Estimates for ideal, clean interfaces

crystal & method & remark & result \\
\hline
bcc Nb(111) deposited on tetragonal FePd(101) & ML-predicted r2SCAN+rVV10 & - & separation work 3.59 J/m2 \\
hexagonal MoC(10$\bar{1}$0) deposited on C15 YPt$_{2}$(110) & ML-predicted r2SCAN+rVV10 & - & separation work 3.67 J/m2 \\
cubic TmMg(100) deposited on cubic ZrIr$_{3}$(100) & ML-predicted r2SCAN+rVV10 & - & separation work 4.66 J/m2 \\
C15 PrMg$_{2}$(111) deposited on rock-salt TbTe(100) & ML-predicted r2SCAN+rVV10 & - & separation work 1.34 J/m2 \\
rock-salt GdSb(100) deposited on cubic LaS(100) & ML-predicted r2SCAN+rVV10 & - & separation work 1.23 J/m2 \\
C2/c LaNbO4(010) on Cmce P(010) & ML-predicted r2SCAN+rVV10 & - & separation work 0.34 J/m2 \\
NiSi$_{2}$(111) covered by Ag(001) & ML-predicted r2SCAN+rVV10 & this method has passed no lab check, and failed one on pairs that react & ideal work of separation (W$_{sep}$) 2.08 J/m2 \\
monoclinic CuAl(10$\bar{1}$) deposited on orthorhombic SrCaGe(001) & ML-predicted r2SCAN+rVV10 & this method failed a lab check: work of separation & separation work 1.74 J/m2 \\
tetragonal AgGaSe$_{2}$(101) deposited on tetragonal Sr$_{4}$As$_{2}$O(110) & ML-predicted r2SCAN+rVV10 & - & separation work 1.04 J/m2 \\
Fm-3m Pt(100) on Fm-3m TmN(100) & ML-predicted r2SCAN+rVV10 & this method failed a lab check: work of separation & separation work 2.86 J/m2 \\
cubic AlAs(110) deposited on ilmenite-type CaSnO$_{3}$(10$\bar{1}$4) & ML-predicted r2SCAN+rVV10 & - & separation work 1.9 J/m2 \\
P63/mmc Mg(10-10) on Pmn21 Cu3PSe4(110) & ML-predicted r2SCAN+rVV10 & this method failed a lab check: work of separation & separation work 1.15 J/m2 \\